Estimates, from a fitted model

"trigonal Ga6Te10Si0.01Pb0.99 (P3121)","ML-estimated band gap energy","0.95 eV"
"PrAgAs2O6","ML-estimated mean atomic volume","15.43 Å³/atom"
"Fe0.3Li0.7 intermetallic","ML-estimated elastic stiffness constant C11","48.4 GPa"
"RuGe0.07Sb2Te0.93","ML-estimated phonon thermal conductivity","2.8 W/(m K)"